Surrogate-model predictions

ML-predicted r²SCAN+rVV10 run on I4/mmm TaNi2(001) on P63/mmc Re(10-10) finished: work of separation = 5.1 J/m^2
ML-predicted r²SCAN+rVV10 run on lead bromide (100) (Pnma)/lanthanum phosphide (100) (Fm-3m) finished: work of separation = 0.8 J/m^2
ML-predicted r²SCAN+rVV10 run on Ti3InN(111) (Pm-3m)/V3Ge(111) (Pm-3n) finished: work of separation = 3.84 J/m^2
ML-predicted r²SCAN+rVV10 run on vanadium(100) (Im-3m)/Sb2TeSe2(0001) (R3m) (remark: this method failed a lab check: work of separation) finished: work of separation = 2.43 J/m^2
ML-predicted r²SCAN+rVV10 run on Zr2InN(0001) (P6_3/mmc)/aluminum fluoride (0001) (R-3c) (remark: this method failed a lab check: work of separation) finished: work of separation = 1.77 J/m^2
ML-predicted r²SCAN+rVV10 run on Pd3S(001) (Cmcm)/copper germanium telluride (010) (Imm2) finished: work of separation = 1.5 J/m^2
ML-predicted r²SCAN+rVV10 run on thallium(0001) (P6_3/mmc)/titanium monoboride (101) (Pnma) finished: work of separation = 2.24 J/m^2
ML-predicted r²SCAN+rVV10 run on indium(101) (I4/mmm)/carbon(0001) (P6_3/mmc) finished: work of separation = 0.3 J/m^2
ML-predicted r²SCAN+rVV10 run on calcium tungstate (001) (I4_1/a)/holmium nitride (100) (Fm-3m) finished: work of separation = 0.78 J/m^2
ML-predicted r²SCAN+rVV10 run on indium monosulfide (100) (Pnnm)/lanthanum chromite (100) (Pnma) finished: work of separation = 0.93 J/m^2
ML-predicted r²SCAN+rVV10 run on BaMg2As2(0001) (P-3m1)/silicon nitride (0001) (P6_3/m) finished: work of separation = 2.5 J/m^2
ML-predicted r²SCAN+rVV10 run on Ti2Se(100) (Pnnm)/Ti3InN(110) (Pm-3m) finished: work of separation = 3.27 J/m^2
ML-predicted r²SCAN+rVV10 run on LaCuO3(10-14) (R-3c)/gold(111) (Fm-3m) finished: work of separation = 1.28 J/m^2
ML-predicted r²SCAN+rVV10 run on diiridium phosphide (110) (Fm-3m)/NbRh3(110) (Pm-3m) finished: work of separation = 4.97 J/m^2
ML-predicted r²SCAN+rVV10 run on lanthanum tristannide (100) (Pm-3m)/Ag2SiS3(001) (P2_1/c) (remark: this method failed a lab check: work of separation) finished: work of separation = 1.18 J/m^2
ML-predicted r²SCAN+rVV10 run on niobium carbide (100) (Fm-3m)/Pt3Si(10-1) (C2/m) finished: work of separation = 2.35 J/m^2
ML-predicted r²SCAN+rVV10 run on LaNi2(111) (Fd-3m)/nickel disilicide (111) (Fm-3m) finished: work of separation = 2.57 J/m^2
ML-predicted r²SCAN+rVV10 run on rhodium(001) on calcium oxide (001) (rock salt structure) (remark: this method failed a lab check: a work of adhesion's change between two substrates) finished: work of separation = 1.22 J/m^2
ML-predicted r²SCAN+rVV10 run on copper dialuminide (211) (I4/mcm)/titanium aluminide (001) (P4/mmm) finished: work of separation = 4.29 J/m^2
ML-predicted r²SCAN+rVV10 run on yttrium(0001) on ditantalum silicide (112) (CuAl2 structure) (remark: this method has passed no lab check, and failed one on pairs that react) finished: work of separation = 3.17 J/m^2
ML-predicted r²SCAN+rVV10 run on P63/mmc Ta3AlC2(0001) on Fm-3m PbTe(100) (remark: this method failed a lab check: work of separation) finished: work of separation = 2.18 J/m^2
ML-predicted r²SCAN+rVV10 run on yttrium antimonide (100) (Fm-3m)/HZO(110) (P-1) [baddeleyite (110)] (remark: this method failed a lab check: work of separation) finished: work of separation = 0.95 J/m^2
ML-predicted r²SCAN+rVV10 run on Ba3GeO(010) (Pnma)/cadmium oxide (100) (Fm-3m) finished: work of separation = 1.05 J/m^2
ML-predicted r²SCAN+rVV10 run on Fm-3m RbCl(100) on I4/mmm Ca4P2O(110) finished: work of separation = 0.4 J/m^2